Mg3VMn8 (space group P3m1) | ML-DFT-r2SCAN | atomization energy per atom 2.92 eV per atom
Ti5Pb3Te (space group P63/mcm) | ML-DFT-r2SCAN | atomization energy per atom 4.07 eV per atom
Bi3IrO6 (space group #146) | ML-DFT-r2SCAN | atomization energy per atom 4.14 eV per atom
Li8NpO6 (space group #148) | ML-DFT-r2SCAN | atomization energy per atom 4.62 eV per atom
Ba4AuB3N6 (space group #229) | ML-DFT-r2SCAN | atomization energy per atom 5.31 eV per atom
LiRuZrSn (space group #216) | ML-DFT-r2SCAN | atomization energy per atom 4.68 eV per atom
Al4Zn5Ga3Ni3 (space group #44) | ML-DFT-r2SCAN | atomization energy per atom 3.13 eV per atom
Na3SeF (space group I4122) | ML-r2SCAN+rVV10 | atomization energy per atom 3.25 eV per atom
H25C13S12O5F7 (space group #4) | ML-r2SCAN+rVV10 | atomization energy per atom 3.98 eV per atom
La2Ni3CuAs4 (space group #115) | ML-DFT-r2SCAN | atomization energy per atom 4.59 eV per atom
Sb2Te2S (space group #160) | ML-r2SCAN+rVV10 | atomization energy per atom 2.89 eV per atom
Zr27In2HgTe8 (space group #55) | ML-r2SCAN+rVV10 | atomization energy per atom 5.46 eV per atom